# Values estimated by a neural network for materials that may not exist (not first-principles results)

- trigonal InRh2Lu in P-3, #147: ML-r²SCAN tensile modulus 138 GPa
- monoclinic Al2AgSr in P21/m, #11: ML-r²SCAN unscreened intraband plasma energy 3.87 eV